Machine-learning estimates for materials that may not exist (not first-principles results)

## tin gallium oxide glass (Ga/(Sn+Ga) = 0.5)
ML-r2SCAN+rVV10 results
remark: a learned potential made the glass
density: 6.07 g/cm³

## gallium indium aluminum zinc oxide glass (In/(Ga+In+Al+Zn) = 0.31, Al/(Ga+In+Al+Zn) = 0.16, Zn/(Ga+In+Al+Zn) = 0.03)
ML-r2SCAN+rVV10 results
remark: a learned potential made the glass
density: 5.50 g/cm³

## tantalum aluminum oxide glass (Al/(Ta+Al) = 0.21)
ML-r2SCAN+rVV10 results
remark: a learned potential made the glass
density: 6.84 g/cm³

## Sb–Se–S glass (6 at.% Sb, 74 at.% Se and 20 at.% S)
ML-r2SCAN+rVV10 results
remark: a learned potential made the glass
density: 3.94 g/cm³